About these data: all values are estimated by a machine-learned model of the named method and are neither calculated nor measured. Some random noise has been added.

For a platinum–nitrogen defect pair (Pt_i–N_Ge) in zinc-blende Si0.5Ge0.5 (alloy in an ordered configuration), the ML-predicted HSE binding energy (positive if they attract) (between neutral defects) is 1.8 eV.
Entry for Sn on Si's site next to interstitial W in diamond cubic Si (Fd-3m): ML-predicted HSE binding energy (positive if they attract) (between neutral defects) = about 0.2 eV.
The ML-predicted HSE prediction for the capture energy (drop in energy on adding one neutral interstitial to the neutral cluster) of the complex formed when an interstitial Ru atom joins a dopant-vacancy complex of composition Ge3V in silicon is 3.8 eV.
ML-predicted HSE puts the association energy (neutral defects, positive = bound) for the Al-Co pair (Al$_{\mathrm{i}}$–Co$_{\mathrm{Ge}}$) in zinc-blende SiGe (modeled as an ordered alloy) at 2.6 eV.
With the ML-predicted HSE functional, the binding energy (positive if they attract) (between neutral defects) for $\mathrm{In_{Al}}$–$\mathrm{In_{Al}}$ in corundum (alumina) works out to 1.2 eV.
ML-predicted r²SCAN energy of segregation (dopant at the optimal interface site minus dopant in the semiconductor) for interstitial Au at an interface site in the YGa6/SiGe(110) stack (remark: an idealized interface): -2.6 eV.
According to ML-predicted HSE, the complex binding energy for neutral defects (positive means attraction) for V_Si–Naᵢ in zinc-blende SiGe (compositionally ordered alloy) equals about 1.66 eV.
The pairing energy (neutral defects, energy released on pairing) obtained with ML-predicted HSE for a defect pair of a fluorine-on-nitrogen substitution and a sodium-on-boron substitution in c-BN is 6.32 eV.
In ML-predicted r²SCAN, the solute segregation energy (energy with the dopant at its preferred interface site less that with it in the semiconductor) associated with one Zn atom in an interstitial position at the buried interface of Ti-covered Si(110) (remark: an idealized interface) is about -2.89 eV.
